Estimates from a network trained on simulations for materials that may not exist (not first-principles results).

Calculations on a Sr monovacancy in SrSn(PO₄)₂ in C2/m (in the growth that favours it most) with ML-r²SCAN with HSE06 band edges (remark: further charges may be stable) yield a formation energy at the VBM for charge state -1 of 5.3 eV.

Calculations on interstitial H in La2O2(CrO4) in C2/c (in the growth that favours it most) with ML-r²SCAN with HSE06 band edges (remark: further charges may be stable) yield a formation energy at the VBM for charge state -1 of 4.7 eV.

With ML-r²SCAN with HSE06 band edges, we obtain for substitutional Nb on the Ti site in SrSc₂TiO₆ in R3 (in the growth that favours it most) (remark: further charges may be stable) a formation energy at the VBM for charge state -1 of 5.7 eV.

With ML-r²SCAN+rVV10 with HSE06 band edges, we obtain for substitutional Si on the Al site in Ga₄AlSb₅ in R3m (in the growth that favours it most) (remark: further charges may be stable) a formation energy at the VBM for charge state -1 of 2.6 eV.